Surrogate-model predictions

## wurtzite GaN (P63mc), vacancy of N next to interstitial C
ML-estimated HSE06 results
remark: shallow levels aren't counted
ε(+2/+1) measured down from the conduction band edge: 2.07 eV

## silicon, vacancy of Si next to interstitial Cu
surrogate HSE06 results
remark: shallow levels aren't counted
distance of the +1/0 level below the conduction band: 0.91 eV